# Predictions of a model fitted to DFT for known or invented materials (not first-principles results)

Calculations on Ca3In (P63/m) with ML-r²SCAN yield a states at the Fermi level of 0.47 per eV per atom.
With ML-r²SCAN, we obtain for CaAg2Au3 (P6/mmm) a wavelength (dip in reflectance) of 460 nm.
With ML-r2SCAN+rVV10, against HSE06's band edges, we obtain for interstitial C in InSiTe3 (P-31m) a defect's deepest level, from the nearer band edge of 0.37 eV.
Calculations on C12H12HgN10O2 (P21/c) with ML-r2SCAN+rVV10 shifted to the HSE06 gap yield an onset of direct absorption at 1 per μm of 4.0 eV.
With ML-r²SCAN, we obtain for La2Se4ErGe3 (C2/m) an interband ε2 (1.5 eV) of 6.0.
Calculations on La2VFe2SbO10 (R3) with ML-r2SCAN+U yield a largest atomic moment of 4 μB.
Calculations on SrCr2O4 (I41/a) with ML-r²SCAN yield a minimum lattice thermal conductivity of 1.3 W/(m K).
Calculations on Fr7Hg7BOF22 (P4bm) with ML-r²SCAN yield a reflectance below the gap of 0.063.
With ML-r²SCAN, we obtain for ScAgGa (P-6m2) an interband ε2 (1.25 eV) of 26.
With ML-r²SCAN, we obtain for Y3CoGa3 (C2/m) a size of the spin polarisation at Fermi level of 0 %.
Calculations on Zr2TiC2 (Cmc21) with ML-r²SCAN yield a colour CIELAB (L*) of 71.
With ML-r²SCAN, we obtain for GdNi2Ga (Pmma) a lead of parallel spins over the best other order of -4 meV per magnetic atom.
Calculations on V2Zn15Pd18Au2Cl3 (C2/m) with ML-r²SCAN yield a reflectance (550 nm) of 56 %.
Calculations on Ge24H14S4 (P-1) with ML-r2SCAN+rVV10 shifted to the HSE06 gap yield a predicted onset above band gap of 0.20 eV.
With ML-r2SCAN+SOC, we obtain for Rb2K2ZnSb2 (R-3m) a conduction spin splitting coefficient α of 0.000 eV Å.
Calculations on TaFeRuAl (F-43m) with ML-r2SCAN+rVV10 yield a density of 11 g/cm³.
Calculations on Tm2MgZn4S8 (Pmn21) (300 K) with ML-r²SCAN yield a lattice thermal diffusivity of 2.6 mm²/s.
Calculations on the (010) SrYCr2O8 surface (F222) with ML-r2SCAN+U yield a predicted gap at face of 0.1 eV.
Calculations on Ba2NCl (P63mc) (300 K) with ML-r²SCAN yield a four phonon percent of heat carrying phonons scattering of 12.
With ML-r²SCAN, we obtain for Sr5HfPd6 (Amm2) a volume of 25 Å³/atom.
Calculations on P2O5 (Pmmn) with ML-DD-r2SCANH with spin-orbit coupling yield an excess of the least direct gap over the band gap by DD-r2SCANH of 0.11 eV.
Calculations on AgScSnS4 (Imma) with ML-r2SCAN+SOC yield a valence spin splitting of 0.0 meV.
Calculations on Cu3NbO6Cl3 (P21/m) with ML-r²SCAN yield a cohesive energy with spin-orbit coupling of 4.3 eV/atom.
Calculations on Hf4BN3 (Cc) with ML-r²SCAN yield an absorption of a small sphere in water (700 to 1350 nm) of 7.0 μm²/μm³.